Rough figures, taken from calculations and perturbed at random

approximate r2SCAN run on rock-salt TiC, Zn substituting Ti and migrating via a Ti vacancy (remark: The search reached its limit of time before it had tried every likely hop, so a lower path is likelier than usual; The C atoms round a vacancy of Ti can bond to each other in many ways, of which a search meets only some) finished: long-range migration barrier (in all three dimensions) = 5.24 eV